Estimates, from a fitted model

Columns: ML-estimated elastic constant C33 [GPa]; ML-estimated θ_D [K]
Sc4O3 = 257 590
GdSi1.8Mg0.2Au2 = 182 260
YCu2P2N = 191 370
F = 11.0 160
HoIr3 = 388 200
SnTe2 = 38.5 150
In6SiS11 = 73 240
Sr3Al2Br3F9 = 77 310
InZrTe4 = 58 170
Li3K = 11.3 210
CuC6 = 211 570
Mn0.172Co0.688Te = 111 230
hexagonal Pt2Hf (P6/mmm) = 342 250
AgB3Se5 = 58 220
CsC3 = 44.7 170
CsSb2Se5In = 34.9 150
hexagonal Al0.58Y0.42N (P63mc) = 248 610
CdClF = 59 240
PdSr4O6 = 221 400
LiY0.6Yb0.4F4 = 149 410
hexagonal Ca3Ge (P63/mmc) = 52 300
Ni2HoSi2C = 260 410
NV2 = 479 680